In place of calculations or measurements, all entries below give a machine-learned model's estimate of what the named method would yield. Some random noise has been added.

Based on ML-estimated HSE06, the defect-pair binding energy for one O atom in an interstitial position adjacent to the Zr interstitial in TiO2 (P42/mnm) (remark: all defects neutral) is estimated at 3.1 eV.
Checked the ML-estimated r2SCAN interface segregation energy (lowest-energy interface site minus semiconductor bulk site) for Se on the Ge sublattice at the interface between Ni3Sn4 and Ge(110) (remark: an idealized interface) and got -1.7 eV.
For the Cr(110)-on-VN(110) (rock salt structure) interface carrying a sheet density of 1.3e15 N atoms per cm² (remark: this method has passed no lab check, and failed one on pairs that react), ML-estimated r2SCAN+rVV10 gives the relaxed work of separation (impurity left on the energetically preferred surface) as 2.4 J/m².
What does ML-estimated r2SCAN give for the relaxed work of separation (cost per unit area of detaching the film, with the impurity on the more favourable face) of an interface holding 14.0 atoms of B per square nanometre between Sn(100) and MoO2(010) (tugarinovite structure) (remark: not checked against measurements)? 0.78 J/m2.
The short answer is that the ML-estimated r2SCAN+rVV10 relaxed separation energy per unit area for the TiAl(101)/Ti-ended Ti5Si3(10-11) (Mn5Si3 structure) interface with 3.3e14 atoms/cm² of S (remark: this method has passed no lab check, and failed one on pairs that react) is about 2.5 J/m2.
Property: neutral binding energy (referenced to the two isolated neutral defects, positive if pairing is favoured); system: germanium containing an extra Ni atom between lattice sites and a single vanadium interstitial as nearest neighbours; ML-estimated HSE06 value: 0.64 eV.
The ML-estimated HSE06 prediction for the binding energy (cost of moving the two defects far apart, all species neutral) of an extra F atom between lattice sites with interstitial Ni as its nearest neighbour in GaP is 1.57 eV.
For the defect-pair binding energy of Pt substituting for Si with the Hf_i defect as its nearest neighbour in hafnon, HfSiO4 (remark: all defects neutral), ML-estimated HSE06 yields 10.3 eV.
